Estimates from a network trained on simulations for materials that may not exist (not calculations):

We ran ML-r²SCAN+rVV10 on K4BeAs2 [R-3m] and found that its longitudinal wave speed c$_L$ is 3.6 km/s.
We ran ML-r²SCAN+U on Ag$_2$FeYO$_4$ [#164] and found that its Debye temperature θ$_D$ is 318 K.
We ran ML-r²SCAN+rVV10 shifted to the HSE06 gap on Ca$_{11}$Hg$_6$Sb$_{12}$ [#12] and found that its Δn (long-wavelength limit) is 0.3.
We ran ML-r²SCAN and PBEsol+U on CoIn$_2$Se$_4$ [#111] and found that its birefringence magnitude is 0.05.
We ran ML-DFT (r2SCAN) on CaNi$_4$Si$_2$ [#136] (remark: probably metallic, and in good metals electrons carry most of the heat) and found that its minimum phonon thermal conductivity is 1.3 W m-1 K-1.
When BeAs2 [P21/c] is calculated with ML-r²SCAN with spin–orbit coupling, the valence-band spin splitting is 0.0 meV.
We ran ML-DFT (r2SCAN) on SmSc₄Zn₅ [P4/mmm, no. 123] and found that its longitudinal wave speed c$_L$ is 4.9 km/s.
We ran ML-DFT (r2SCAN) on Pd$_5$CuZn$_4$ [#123] and found that its DOS at the Fermi level is 0.24 per eV per atom.
When Ca$_9$Mg$_3$Se$_4$S$_8$ [#143] is calculated with ML-r²SCAN+rVV10, the density of states effective mass of holes is 1.6 m0.
When C$_9$H$_{11}$NO$_5$S [#4] is calculated with ML-r²SCAN+rVV10, the transverse wave speed c$_T$ is 2.0 km/s.
We ran ML-r²SCAN with HSE06's shift on amorphous P58H42 at 2.133 g/cm³ (remark: a learned potential made the glass; this method failed a lab check) and found that its n (λ = 633 nm) is 3.0.
When Mg$_4$HfAs$_4$ [#137] is calculated with ML-r²SCAN+rVV10, the 12 component of the elastic stiffness tensor in Voigt notation is 45 GPa.
We ran ML-DFT (r2SCAN) on Zr$_4$Ti$_4$Au$_6$SO [#139] and found that its bulk resistivity times mean free path along the axis where the product is largest is 47 ×10⁻¹⁶ Ω m².
We ran ML-DFT (r2SCAN) on BiO$_3$ [#227] and found that its cohesive energy is 3.0 eV per atom.
When ZnNiSiO4 [Pnma] is calculated with ML-hybrid DFT (HSE06), the max. atomic moment is 1.7 Bohr magnetons.
When Sr$_3$AuRu [#119] is calculated with ML-r²SCAN+rVV10, the maximum Drude plasma frequency is 3.0 eV.